Approximate values from a learned model for known or invented materials (not calculations).

Formula, Space group, Method, Average Drude plasma frequency [eV]
Sc4InTe7, P-3m1, "ML-r2SCAN+rVV10, from the Fermi surface", 1.67